Similarly, the ML-estimated Debye temperature of DyBi2Pd2 is 158 kelvin.
Similarly, the ML-estimated Debye temperature of ClBe4Si0.96N0.04 is 654 kelvin.